Surrogate-model predictions

## 2H-tungsten disulfide, Cl replacing S neighboring Ga replacing W
ML-predicted hybrid DFT (HSE06) results
association energy (positive means attraction) for Cl(S)^{•} + Ga(W)′′ → (Cl(S)-Ga(W))′: 1.62 eV

## ferroelectric orthorhombic hafnia, W replacing Hf neighboring the Mn interstitial
ML-estimated hybrid DFT (HSE06) results
association energy (positive means attraction) for W(Hf)^{••} + Mn(i)^{•••} → (W(Hf)-Mn(i))^{•••••}: -0.61 eV

## 4H-silicon carbide, Ga replacing Si neighboring Ti replacing C
estimated hybrid DFT (HSE06) results
association energy (positive means attraction) for Ga(Si)′ + Ti(C)^{••} → (Ga(Si)-Ti(C))^{•}: 1.69 eV

## β-silicon nitride, Hf replacing Si neighboring a vacant Si site
surrogate hybrid DFT (HSE06) results
association energy (positive means attraction) for Hf(Si)^{×} + Va(Si)′′′′ → (Hf(Si)-Va(Si))′′′′: 1.41 eV

## rhombohedral LAO in R-3c, Hf replacing Al neighboring Na replacing La
ML-hybrid DFT (HSE06) results
association energy (positive means attraction) for Hf(Al)^{•} + Na(La)′ → (Hf(Al)-Na(La))^{×}: 0.35 eV

## 2H-MoS2 in P63/mmc, Li on Mo's site next to interstitial K
surrogate hybrid DFT (HSE06) results
association energy (positive means attraction) for Li(Mo)′′ + K(i)^{•} → (Li(Mo)-K(i))′: 1.27 eV

## aluminum nitride, Fe replacing Al neighboring Ga replacing Al
ML-predicted hybrid DFT (HSE06) results
association energy (positive means attraction) for Fermi level in the middle of the gap: -0.02 eV

## alpha-quartz silica in P3221, Mg replacing Si neighboring Sc replacing Si
surrogate hybrid DFT (HSE06) results
association energy (positive means attraction) for Fermi level at the conduction band minimum: -1.95 eV

## θ-aluminum oxide, Na replacing Al neighboring the Fe interstitial
ML-predicted hybrid DFT (HSE06) results
association energy (positive means attraction) for Na(Al)′′ + Fe(i)^{••} → (Na(Al)-Fe(i))^{×}: 2.96 eV

## monoclinic zirconium dioxide in P21/c, Sc replacing Zr neighboring the Co interstitial
surrogate hybrid DFT (HSE06) results
association energy (positive means attraction) for Sc(Zr)′ + Co(i)^{×} → (Sc(Zr)-Co(i))′: 0.26 eV

## carbon in Fd-3m, substitutional Au neighboring the Co interstitial
ML-predicted hybrid DFT (HSE06) results
association energy (positive means attraction) for Au(C)′′ + Co(i)^{•} → (Au(C)-Co(i))′: 4.12 eV

## cuprite (copper(I) oxide), Mg replacing Cu neighboring the Mn interstitial
ML-estimated hybrid DFT (HSE06) results
association energy (positive means attraction) for Mg(Cu)^{×} + Mn(i)^{×} → (Mg(Cu)-Mn(i))^{×}: 1 eV